Approximate values: calculated results with some random noise added.

Turning to Al substituting for Ge or Si at the interface of Ge grown on Si$_{0.25}$Ge$_{0.75}$(001) (2D concentration of 1.59×10¹⁴ atoms per cm²) (remark: the alloy is an ordered stand-in), the approximate r²SCAN E(impurity at interface) − E(impurity in bulk Ge) amounts to about 0.07 eV.
At the approximate r²SCAN level, the E(impurity at interface) − E(impurity in bulk Si) for a substitutional Bi impurity (Ge or Si site) at the Si$_{0.5}$Ge$_{0.5}$-on-Si(111) interface (2D concentration of 1.95×10¹⁴ atoms per cm²) (remark: the alloy is an ordered stand-in) is 0.0 eV.
Within the approximate r²SCAN approximation, the interfacial segregation energy relative to bulk In$_{0.5}$Ga$_{0.5}$As for S in place of As or P at the interface of In0.5Ga0.5As on InP(001) (1.43×10¹⁴ per cm²) takes the value about -0.09 eV.
For interstitial Br at the Si/Si$_{0.75}$Ge$_{0.25}$(001) interface (2D concentration of 1.66×10¹⁴ atoms per cm²) (remark: the alloy is an ordered stand-in), the E(impurity at interface) − E(impurity in bulk Si) at the approximate HSE level of theory is about -0.01 eV.
We report the approximate r²SCAN interfacial segregation energy relative to bulk Al$_{0.25}$Ga$_{0.75}$As for the Be-for-Al or Be-for-Ga substitution at the heterointerface of Al$_{0.25}$Ga$_{0.75}$As on (001)-oriented GaAs (2D concentration of 1.56×10¹⁴ atoms per cm²) as about -0.1 eV.
The approximate HSE number for the interfacial segregation energy relative to bulk GaN of the Al-for-Ga or Al-for-In substitution at the heterointerface of In$_{0.25}$Ga$_{0.75}$N on (0001)-oriented GaN (2D concentration of 2.85×10¹⁴ atoms per cm²) is -0.1 eV.
The E(impurity at interface) − E(impurity in bulk Si) that approximate r²SCAN assigns to interstitial Na at the Si/Si$_{0.75}$Ge$_{0.25}$(001) interface (2D concentration of 1.66×10¹⁴ atoms per cm²) (remark: the alloy is an ordered stand-in) is -0.18 eV.
The approximate HSE value of the interfacial segregation energy relative to bulk AlAs for Se in place of As at the interface of AlAs on GaAs(001) (1.56×10¹⁴ per cm²) is about 0.07 eV.
Modelling Mg in place of Ge or Si at the interface of Ge on Si0.25Ge0.75(001) (0.79×10¹⁴ per cm²) (remark: the alloy is an ordered stand-in) with approximate r²SCAN, one finds that the interfacial segregation energy relative to bulk Si$_{0.25}$Ge$_{0.75}$ is about -0.2 eV.
Checked the approximate HSE interfacial segregation energy relative to bulk In$_{0.5}$Ga$_{0.5}$As for the Sb-for-As or Sb-for-P substitution at the heterointerface of In$_{0.5}$Ga$_{0.5}$As on (001)-oriented InP (2D concentration of 1.43×10¹⁴ atoms per cm²) and got about 0.05 eV.
The approximate r²SCAN functional places the E(impurity at interface) − E(impurity in bulk Si) for Cl as an interstitial at the interface of Si0.75Ge0.25 on Si(110) (0.6×10¹⁴ per cm²) (remark: the alloy is an ordered stand-in) at about -0.2 eV.
The approximate r²SCAN prediction for the E(impurity at interface) − E(impurity in bulk Ge) of Pb_Ge or Pb_Si at the Ge/Si(110) interface (2D concentration of 0.8×10¹⁴ atoms per cm²) is about -0.07 eV.
The interfacial segregation energy relative to bulk GaN for the Fe-for-Al or Fe-for-Ga substitution at the heterointerface of Al$_{0.25}$Ga$_{0.75}$N on (0001)-oriented GaN (2D concentration of 2.85×10¹⁴ atoms per cm²), according to approximate HSE, is about -0.08 eV.
For the E(impurity at interface) − E(impurity in bulk Si) for an interstitial Na atom at the Si$_{0.75}$Ge$_{0.25}$-on-Si(001) interface (2D concentration of 1.69×10¹⁴ atoms per cm²) (remark: the alloy is an ordered stand-in), the approximate r²SCAN value is -0.15 eV.
